Estimates from a network trained on simulations:

We ran ML-r2SCAN+rVV10 on Cu(001) on Ca-terminated CaZrO$_{3}$(010) (orthorhombic perovskite structure) (remark: this method failed a lab check) and found that its interfacial cleavage energy is 1.1 J m⁻².
We ran ML-r2SCAN+rVV10 on Ga(010) on Si$_{3}$N$_{4}$(0001) (β-silicon nitride structure) (remark: this method failed a lab check) and found that its interfacial cleavage energy is 1.4 J m⁻².
When Bi(0001) on Si$_{3}$N$_{4}$(0001) (α-silicon nitride structure) is calculated with ML-r2SCAN+rVV10 (remark: this method failed a lab check), the interfacial cleavage energy is 0.4 J m⁻².
We ran ML-r2SCAN+rVV10 on Cr(110) on B-ended NbB2(0001) (aluminium diboride structure) (remark: this method failed a lab check) and found that its interfacial cleavage energy is 5.0 J m⁻².
When Al(111) on LiNbO$_{3}$(11−20) (lithium niobate structure) is calculated with ML-r2SCAN+rVV10 (remark: this method failed a lab check), the interfacial cleavage energy is 1.2 J m⁻².
When Ca(111) on TiSi$_{2}$(001) (C49 structure) is calculated with ML-r2SCAN+rVV10 (remark: this method failed a lab check), the interfacial cleavage energy is 2.0 J m⁻².
When CuZn(110) on WO$_{3}$(−101) (monoclinic tungsten trioxide structure) is calculated with ML-r2SCAN+rVV10 (remark: this method failed a lab check), the interfacial cleavage energy is 0.6 J m⁻².
We ran ML-r2SCAN+rVV10 on Na(110) on MoSi$_{2}$(110) (molybdenum disilicide structure) (remark: this method failed a lab check) and found that its interfacial cleavage energy is 1.2 J m⁻².
We ran ML-r2SCAN+rVV10 on K(110) on MgCO$_{3}$(10−14) (calcite structure) (remark: this method failed a lab check) and found that its interfacial cleavage energy is 0.3 J m⁻².
We ran ML-r2SCAN+rVV10 on CuAu(101) on Si$_{3}$N$_{4}$(10−10) (β-silicon nitride structure) (remark: this method failed a lab check) and found that its interfacial cleavage energy is 1.7 J m⁻².
When Sn(100) on TiAl-terminated Ti$_{3}$AlC(001) (antiperovskite structure) is calculated with ML-r2SCAN+rVV10 (remark: this method failed a lab check), the interfacial cleavage energy is 2.0 J m⁻².
We ran ML-r2SCAN+rVV10 on Pb(001) on YPO$_{4}$(100) (zircon structure) (remark: this method failed a lab check) and found that its interfacial cleavage energy is 0.4 J m⁻².
When TiN(001) on Ta-terminated Ta$_{2}$AlC(0001) (211 MAX structure) is calculated with ML-r2SCAN+rVV10 (remark: this method failed a lab check), the interfacial cleavage energy is 3.0 J m⁻².
We ran ML-r2SCAN+rVV10 on Cd(0001) on NbB(010) (CrB structure) (remark: this method failed a lab check) and found that its interfacial cleavage energy is 2.7 J m⁻².
When TiN(001) on TiB(210) (FeB structure) is calculated with ML-r2SCAN+rVV10 (remark: this method failed a lab check), the interfacial cleavage energy is 2.3 J m⁻².
We ran ML-r2SCAN+rVV10 on Os(0001) on SrF$_{2}$(111) (fluorite structure) (remark: this method failed a lab check) and found that its interfacial cleavage energy is 0.6 J m⁻².
We ran ML-r2SCAN+rVV10 on Na(110) on ZrC(001) (rock salt structure) (remark: this method failed a lab check) and found that its interfacial cleavage energy is 0.9 J m⁻².
When Bi(0001) on CoSi(001) (FeSi structure) is calculated with ML-r2SCAN+rVV10 (remark: this method failed a lab check), the interfacial cleavage energy is 1.1 J m⁻².
We ran ML-r2SCAN+rVV10 on CuAu(101) on NaF(001) (rock salt structure) (remark: this method failed a lab check) and found that its interfacial cleavage energy is 0.4 J m⁻².
When Pb(001) on TiAl-terminated Ti$_{3}$AlC(001) (antiperovskite structure) is calculated with ML-r2SCAN+rVV10 (remark: this method failed a lab check), the interfacial cleavage energy is 1.5 J m⁻².
We ran ML-r2SCAN+rVV10 on Pt(001) on N-terminated MoN(11−20) (δ-MoN structure) (remark: this method failed a lab check) and found that its interfacial cleavage energy is 2.3 J m⁻².
When Rh(111) on Sr-terminated SrVO$_{3}$(001) (cubic perovskite structure) is calculated with ML-r2SCAN+rVV10 (remark: this method failed a lab check), the interfacial cleavage energy is 1.3 J m⁻².
We ran ML-r2SCAN+rVV10 on CoAl(110) on MgGa$_{2}$O$_{4}$(001) (spinel structure) (remark: this method failed a lab check) and found that its interfacial cleavage energy is 0.9 J m⁻².
We ran ML-r2SCAN+rVV10 on Au(111) on SnO$_{2}$(101) (rutile structure) (remark: this method failed a lab check) and found that its interfacial cleavage energy is 1.1 J m⁻².
When Be(0001) on Al-terminated AlB$_{2}$(0001) (aluminium diboride structure) is calculated with ML-r2SCAN+rVV10 (remark: this method failed a lab check), the interfacial cleavage energy is 2.4 J m⁻².
We ran ML-r2SCAN+rVV10 on Pd(001) on ThO$_{2}$(110) (fluorite structure) (remark: this method failed a lab check) and found that its interfacial cleavage energy is 1.4 J m⁻².
When Al(111) on Hf-terminated SrHfO$_{3}$(101) (orthorhombic perovskite structure) is calculated with ML-r2SCAN+rVV10 (remark: this method failed a lab check), the interfacial cleavage energy is 1.2 J m⁻².
When K(110) on BaF2(111) (fluorite structure) is calculated with ML-r2SCAN+rVV10 (remark: this method failed a lab check), the interfacial cleavage energy is 0.2 J m⁻².
We ran ML-r2SCAN+rVV10 on Ni(001) on Ta$_{2}$C(01−12) (anti-CdI2 structure) (remark: this method failed a lab check) and found that its interfacial cleavage energy is 4.4 J m⁻².
We ran ML-r2SCAN+rVV10 on Tl(0001) on Ga-terminated Ti$_{2}$GaC(0001) (211 MAX structure) (remark: this method failed a lab check) and found that its interfacial cleavage energy is 1.3 J m⁻².
We ran ML-r2SCAN+rVV10 on Pd(111) on MoO$_{2}$(−101) (tugarinovite structure) (remark: this method failed a lab check) and found that its interfacial cleavage energy is 1.4 J m⁻².
When Pt3Sn(111) on La-ended La2SiO5(010) (X1 oxyorthosilicate structure) is calculated with ML-r2SCAN+rVV10 (remark: this method failed a lab check), the interfacial cleavage energy is 1.0 J m⁻².